Surrogate-model predictions

estimated HSE06 run on HfO2 (Pca21), Si on Hf's site next to W on Hf's site finished: binding energy (positive if they attract) (Si_Hf(0) + W_Hf(0) → Si_Hf–W_Hf(0)) = 0.14 eV
ML-HSE06 run on C (Fd-3m), Si on C's site next to Sn on C's site finished: binding energy (positive if they attract) (between neutral defects) = -3.18 eV
ML-estimated HSE06 run on alpha-Al2O3 (R-3c), Be on Al's site next to Ca on Al's site finished: binding energy (positive if they attract) (Fermi level at mid-gap) = -0.29 eV
surrogate HSE06 run on α-quartz O2Si, substitutional Ca on the Si site adjacent to an interstitial N atom finished: binding energy (positive if they attract) (Fermi level at mid-gap) = 2.23 eV
ML-HSE06 run on rutile GeO2 (P42/mnm), substitutional Al on the Ge site adjacent to an interstitial C atom finished: binding energy (positive if they attract) (Al_Ge(-1) + C_i(0) → Al_Ge–C_i(-1)) = 0.33 eV
ML-predicted HSE06 run on HfO4Si (I41/amd), substitutional B on the Si site adjacent to substitutional Ga on the Hf site finished: binding energy (positive if they attract) (B_Si(0) + Ga_Hf(-1) → B_Si–Ga_Hf(-1)) = 0.37 eV
ML-predicted HSE06 run on MgO, substitutional C on the Mg site adjacent to an interstitial Mn atom finished: binding energy (positive if they attract) (between neutral defects) = 3.15 eV
ML-HSE06 run on monoclinic Ga2O3, substitutional Ca on the Ga site adjacent to substitutional Sb on the Ga site finished: binding energy (positive if they attract) (between neutral defects) = 3 eV
ML-predicted HSE06 run on Si, Ag on a lattice site adjacent to the Si self-interstitial finished: binding energy (positive if they attract) (Ag_Si(-1) + Si_i(0) → Ag_Si–Si_i(-1)) = 2.84 eV
ML-HSE06 run on 4H-CSi (P63mc), substitutional S on the C site adjacent to substitutional Te on the Si site finished: binding energy (positive if they attract) (S_C(+2) + Te_Si(+2) → S_C–Te_Si(+4)) = -2.41 eV
surrogate HSE06 run on OZn, substitutional In on the Zn site adjacent to substitutional Y on the Zn site finished: binding energy (positive if they attract) (Fermi level at the valence band's top) = -0.46 eV
ML-predicted HSE06 run on zinc-blende GaAs (F-43m), interstitial Fe next to interstitial O finished: binding energy (positive if they attract) (Fe_i(0) + O_i(0) → Fe_i–O_i(0)) = 0.31 eV
surrogate HSE06 run on AlN, interstitial Co atom adjacent to an interstitial H atom finished: binding energy (positive if they attract) (Co_i(0) + H_i(-1) → Co_i–H_i(-1)) = 0.46 eV
surrogate HSE06 run on beta-N4Si3, substitutional Ca on the Si site adjacent to a Si vacancy finished: binding energy (positive if they attract) (Ca_Si(+1) + v_Si(0) → Ca_Si–v_Si(+1)) = 3.4 eV
ML-predicted HSE06 run on romarchite (OSn), substitutional Ge on the Sn site adjacent to a Sn vacancy finished: binding energy (positive if they attract) (Ge_Sn(0) + v_Sn(-2) → Ge_Sn–v_Sn(-2)) = 0.07 eV
surrogate HSE06 run on GaInO4Zn (P2/m), interstitial H atom adjacent to an interstitial Li atom, alloy in an ordered configuration finished: binding energy (positive if they attract) (between neutral defects) = -0.17 eV